Rough figures, taken from calculations and perturbed at random.

If you need the segregation energy per point defect for the Cu Σ11(113) grain boundary with O substituted at the tight site in a 2-fold supercell, approximate r²SCAN gives 0.0 eV.
This section concerns interstitial boron diffusion in monoclinic indium gallium zinc oxide (P2/m, ordered crystalline, triply positive), whose upper bound on the 3D migration barrier in approximate r²SCAN is 4.04 eV.
Here the migration energy for two-dimensional diffusion in the (0 0 1) plane for Cl migration by the interstitial mechanism in SnO (P4/nmm, tetragonal, charge +1) is given by approximate HSE as 1.3 eV.
Based on approximate r²SCAN, the metastable trap level E_t − E_v (+1/0) for a copper-for-zinc substitution paired with a missing oxygen atom (Cu_Zn–v_O) in zinc(II) oxide is estimated at 1.12 eV.
What does approximate r²SCAN+rVV10 with HSE06 band edges give for the CBM of PdS2 relative to PtSeTe of PdS2 on PtSeTe? -0.09 eV.
Modelling a missing aluminum atom paired with interstitial hydrogen (v_Al–H_i) in rhombohedral lanthanum aluminum oxide (remark: the host may rearrange around v_Al–H_i(+1); the host may rearrange around v_Al–H_i(0)) with approximate HSE, one finds that the trap level E_t − E_v (+1/0) is about 0.8 eV.
For the E_b (energy cost of separating the pair) for neutral pair from neutral constituents for a boron antisite on the nitrogen site paired with a nitrogen antisite on the boron site (B_N–N_B) in hexagonal boron nitride, the approximate HSE value is about 6.7 eV.
In approximate r²SCAN, the interfacial segregation energy relative to bulk GaN associated with sulfur substituted for nitrogen at the interface of Al0.25Ga0.75N grown on GaN(0001) (sheet concentration of 2.85×10¹⁴ atoms/cm²) is about 0.0 eV.
Approximate r²SCAN puts the maximum E_saddle among steps that move the dopant for vacancy-assisted diffusion of substitutional hafnium on zirconium sites in monoclinic zirconium oxide (P21/c, monoclinic, net charge -4) at 2.55 eV.
System: the junction between In0.125Al0.875As0.0625P0.9375 and Al0.375Ga0.625As0.9375Sb0.0625, strained to GaAs (001); functional: approximate HSE06 with spin–orbit coupling; CBM of Al0.375Ga0.625As0.9375Sb0.0625 relative to In0.125Al0.875As0.0625P0.9375: about 0.6 eV.
At the approximate PBE0 level, the E_b (energy cost of separating the pair) for (Hf_Al–La_Al)^{+3} from Hf_Al^{+1} + La_Al^{+2} for a hafnium-for-aluminum substitution paired with a lanthanum-for-aluminum substitution (Hf_Al–La_Al) in corundum (aluminium oxide) (remark: Hf_Al–La_Al(+3) may not be converged) is -0.1 eV.
Result for a lanthanum-for-zirconium substitution paired with interstitial hydrogen (La_Zr–H_i) in monoclinic zirconium oxide (P21/c), approximate HSE level, E_b (energy cost of separating the pair) for neutral pair from neutral constituents: about 4.8 eV.
